We used a machine-learned model to estimate what the named method would give for every value below; these are not calculations or measurements. Some random noise has been added.

The complex binding energy (sum of the two neutral formation energies minus that of the neutral pair) for the 1NN complex of Pt substituting for Si with O occupying one C site in 3C-SiC, according to ML-HSE06, is 2.88 eV.
Next is a pair of adjacent defects in litharge-type SnO comprising Sc occupying one Sn site and the W-on-Sn substitution, where ML-HSE06 puts the pair dissociation energy (energy needed to split the neutral pair into isolated neutral defects) at 0.06 eV.
Checked the ML-HSE06 neutral-pair binding energy for Ga2O3 (C2/m) containing one Si atom in place of a host O atom and interstitial Na as nearest neighbours and got 1.01 eV.
In the ML-HSE06 description of the 1NN complex of one In atom in place of a host Ge atom with the Ge monovacancy in rutile GeO2, the complex binding energy (sum of the two neutral formation energies minus that of the neutral pair) is 1.5 eV.
In the case of Te occupying one O site and one Ti atom in place of a host Zr atom in adjacent positions in the ZrO2 lattice (remark: all defects neutral), the pairwise binding energy from ML-HSE06 is 1.81 eV.
The table lists the ML-HSE06 neutral complex binding energy for the V_As defect and Sc at a site normally held by B side by side in zinc-blende BAs as 4.0 eV.
[ML-HSE06] The defect-pair binding energy for the O vacancy as a nearest neighbour of the Au_Al substitutional defect in α-Al2O3 (remark: all defects neutral) is 7.1 eV.
The predicted binding energy (separated minus paired, all defects neutral) for N at an interstitial site as a nearest neighbour of the Au_i defect in rhombohedral LaAlO3, using ML-HSE06, is 1.93 eV.
